These calculated values have been blurred a little, so none is exact

{"compound": "ordered zincblende SiGe", "system": "W hopping between interstitial positions, q=0", "method": "approximate r2SCAN", "remark": "At the highest saddle the closed shell isn't the lowest electronic state; If the spin changes on the way, to 2 unpaired electrons, the barrier in r2SCAN could be as low as 2.16 eV; If the spin changes on the way, to 2 unpaired electrons, the barrier in HSE06 could be as low as 2.18 eV; If the spin changes on the way, to 4 unpaired electrons, the barrier in r2SCAN in the smaller cell could be as low as 2.20 eV", "3D migration energy barrier Em [eV]": 2.51}
{"compound": "3C-SiC", "system": "P hopping between interstitial positions, q=+1, unpaired electrons: 2", "method": "approximate r2SCAN", "remark": "If the spin changes on the way, to 0 unpaired electrons, the barrier in HSE06 could be as low as 2.20 eV", "3D migration energy barrier Em [eV]": 2.63}
{"compound": "InP", "space_group": "F-43m", "system": "Be migration by the vacancy mechanism, zinc-blende, on In's site, paired with a vacancy of In, charge -4", "method": "approximate r2SCAN", "remark": "The guest and the vacancy have formal charges of one sign, so they may repel, and be kept together only by the definition", "3D migration energy barrier Em [eV]": 2.06}
{"compound": "monoclinic ZrO2", "system": "Hf hopping between interstitial positions, q=+4", "method": "approximate HSE06", "migration barrier Em in the [1 0 0] direction [eV]": 2.12}
{"compound": "wurtzite GaN", "system": "Zr–vacancy pair moving on the Ga sublattice, q=-2", "method": "approximate HSE06", "3D migration energy barrier Em [eV]": 2.89}
{"compound": "zincblende AlAs", "system": "Ru hopping between interstitial positions, q=0, unpaired electrons: 2", "method": "approximate r2SCAN", "3D migration energy barrier Em [eV]": 1.58}
{"compound": "diamond-cubic Si", "system": "Be hopping between interstitial positions, q=+2", "method": "approximate r2SCAN", "remark": "The lowest form's or the saddle's largest moves, in the smaller cell and then in HSE06, add up to over 0.8 Å, so HSE06's value is less sure", "3D migration energy barrier Em [eV]": 0.12}
{"compound": "zincblende BAs", "system": "Br hopping between interstitial positions, q=+1", "method": "approximate r2SCAN", "3D migration energy barrier Em [eV]": 1.33}
{"compound": "tetragonal SrTiO3", "system": "Mn hopping between interstitial positions, q=+3, unpaired electrons: 4", "method": "approximate r2SCAN", "3D migration energy barrier Em [eV]": 1.81}
{"compound": "tetragonal SnO", "system": "Ag hopping between interstitial positions, q=+1", "method": "approximate HSE06", "2D migration barrier in the (0 0 1) plane [eV]": 0.63}
{"compound": "SnO2", "space_group": "P42/mnm", "system": "Ta migration by the interstitial mechanism, rutile, charge +3", "method": "approximate r2SCAN", "remark": "At the lowest form or the saddle a carrier is only weakly bound, and spreads over much of the supercell", "2D migration barrier in the (0 0 1) plane [eV]": 2.05}
{"compound": "hexagonal La2O3", "system": "Hf–vacancy pair moving on the La sublattice, q=-2", "method": "approximate HSE06", "2D migration barrier in the (0 0 1) plane [eV]": 1.32}
{"compound": "ordered zincblende InGaAs2", "system": "Te–vacancy pair moving on the As sublattice, q=+2", "method": "approximate r2SCAN", "remark": "The guest and the vacancy have formal charges of one sign, so they may repel, and be kept together only by the definition; In r2SCAN, at the highest saddle, a mostly filled level lies 0.22 eV above the host's conduction edge, so with that method's gap the defect may not hold this charge there", "2D migration barrier in the (0 0 1) plane [eV]": 2.54}
{"compound": "rutile GeO2", "system": "Al–vacancy pair moving on the Ge sublattice, q=-5", "method": "approximate HSE06", "remark": "The guest and the vacancy have formal charges of one sign, so they may repel, and be kept together only by the definition", "migration barrier Em in the [1 -1 0] direction [eV]": 2.16}
{"compound": "bcc Ta", "system": "Co–vacancy pair moving on the Ta sublattice", "method": "approximate r2SCAN", "3D migration energy barrier Em [eV]": 1.61}
{"compound": "polar orthorhombic HfO2", "system": "Ta hopping between interstitial positions, q=+2, unpaired electrons: 1", "method": "approximate HSE06", "remark": "r2SCAN's barrier changed by +0.33 eV from the smaller supercell to the larger, so it may not be converged in the cell's size", "migration barrier Em in the [0 0 1] direction [eV]": 2.28}